Formula, Space group, System, Method, Formation energy of a close antisite pair [eV]
rhombohedral Cu3Pd3Se8, R-3m, "Cu and Pd on each other's sites, charge: 0", ML-r2SCAN, 0.37